Estimated by a model fitted to DFT

PtCoO2(0001) grown on LuMg(110) by surrogate r2SCAN+rVV10 -> work of separation 6.1 J/m²
Pm-3m HoRh(100) on R3m GeTe(11-20) by surrogate r2SCAN+rVV10 (remark: this method failed a lab check: work of separation) -> work of separation 2.8 J/m²